Surrogate-model predictions

Within ML-predicted r2SCAN+rVV10, InSiTe3(0001)/HfGeO4(112) is found to have an ideal work of separation of 0.37 J/m².
Within ML-predicted r2SCAN+rVV10, Fm-3m Pb(111) on P213 PdGa(111) is found to have an ideal work of separation of 2.1 J/m².
Pmc21 AlGaN2(100) [wurtzite (11-20)] on P-1 HfZrO4(001) [baddeleyite (001)] was studied in ML-predicted r2SCAN+rVV10, where its ideal work of separation equals 3.55 J/m².
V3B2(201)/Ni(100) was studied in ML-predicted r2SCAN+rVV10, where its ideal work of separation equals 5.09 J/m².
Within ML-predicted r2SCAN+rVV10, TiIr3(100)/LaRh2(100) is found to have an ideal work of separation of 4.51 J/m².
P63/mmc La(0001) on Pnma SrCaSi(001) was studied in ML-predicted r2SCAN+rVV10 (remark: this method failed a lab check: work of separation), where its ideal work of separation equals 1.28 J/m².
Within ML-predicted r2SCAN+rVV10, R-3 CrI3(0001) on Cmce LaOS(110) is found to have an ideal work of separation of 0.37 J/m².
Within ML-predicted r2SCAN+rVV10, Ru2Si(001)/LaGaO3(001) (remark: this method failed a lab check: work of separation) is found to have an ideal work of separation of 2.2 J/m².
TmTl(110)/BaBiO3(111) was studied in ML-predicted r2SCAN+rVV10 (remark: this method failed a lab check: work of separation), where its ideal work of separation equals 3.68 J/m².
Within ML-predicted r2SCAN+rVV10, I4/mmm Ca4As2O(001) on F-43m CdSe(110) is found to have an ideal work of separation of 0.55 J/m².
Within ML-predicted r2SCAN+rVV10, a film of NiAl(110) on tetragonal zirconia-type HfO2(101) (remark: this method failed a lab check: a work of adhesion's change between two substrates) is found to have an ideal work of separation of 0.95 J/m².
Within ML-predicted r2SCAN+rVV10, Ni2Ge(100)/ZrGe(110) is found to have an ideal work of separation of 2.53 J/m².
ZrTe(10-10)/InI(111) was studied in ML-predicted r2SCAN+rVV10 (remark: this method failed a lab check: work of separation), where its ideal work of separation equals 0.28 J/m².
Rh(001) on AlN(11−20) (wurtzite structure) was studied in ML-predicted r2SCAN+rVV10 (remark: this method failed its lab check), where its ideal work of separation equals 2.7 J/m².
Zr(0001) on In2O3(11−20) (corundum structure) was studied in ML-predicted r2SCAN+rVV10 (remark: this method failed a lab check: a work of adhesion's change between two substrates), where its ideal work of separation equals 5.1 J/m².
Within ML-predicted r2SCAN+rVV10, LaSF(101)/ZrOS(100) is found to have an ideal work of separation of 1.49 J/m².
TiSi(001)/Ni3Si(100) was studied in ML-predicted r2SCAN+rVV10, where its ideal work of separation equals 4.36 J/m².
Within ML-predicted r2SCAN+rVV10, SrMg(111)/ZrRu(100) is found to have an ideal work of separation of 3.27 J/m².
Pm-3m CuAu3(110) on F-43m BAs(110) was studied in ML-predicted r2SCAN+rVV10 (remark: this method failed a lab check: work of separation), where its ideal work of separation equals 1.74 J/m².
Within ML-predicted r2SCAN+rVV10, Hf(10-11)/SrTl(110) is found to have an ideal work of separation of 2.12 J/m².
LaCuO3(01-12)/Pt(100) was studied in ML-predicted r2SCAN+rVV10, where its ideal work of separation equals 3.07 J/m².
Within ML-predicted r2SCAN+rVV10, NbGa3(001)/Mg(0001) is found to have an ideal work of separation of 2.23 J/m².
Within ML-predicted r2SCAN+rVV10, a film of Sr(001) on ZnTiO3(10−14) (remark: this method failed a lab check: a work of adhesion's change between two substrates) is found to have an ideal work of separation of 1.49 J/m².
Within ML-predicted r2SCAN+rVV10, Fm-3m KH(100) on Fddd BaAu2P4(001) is found to have an ideal work of separation of 0.69 J/m².